Estimates, from a fitted model

Columns: ML-estimated average volume per atom [Å³/atom]; ML-estimated characteristic Debye temperature [K]; ML-estimated formation enthalpy [eV per atom]; ML-estimated heat conductivity [W m⁻¹ K⁻¹]
AuC5H5NOP, 11.89 217 -0.09 1.90
Cd0.15Mg0.85CO3, 9.81 595 -2.2 4.17
PdMg2O4, 10.75 546 -2.0 8.2
W2Sn3O8, 16.28 233 -1.8 2.82
Hg2Na2Te3O12, 13.09 320 -1.2 2.14
Zr5Cd2In4 (Pbam), 21.7 286 -0.41 15.8
Ag4TeI4O2, 27.5 114 -0.42 0.250
P8H8Br2CoLi2O2, 15.57 260 -0.53 1.68
IrCa, 20.7 231 -0.29 40.0
HgS0.7Se0.3 (F-43m), 26.0 156 -0.22 0.98
MoKAs2O8, 14.72 320 -1.7 2.35
SnBrF (P4/nmm), 23.5 152 -1.6 0.86
Hg2SnGeSe6, 27.2 162 -0.35 0.56
Ni2CrAl2Li5F18, 10.48 530 -3.2 2.39
ZrHg3Se0.4O1.6Cl6, 25.2 140 -1.3 0.380
Al3CdPr2, 23.1 313 -0.50 10.8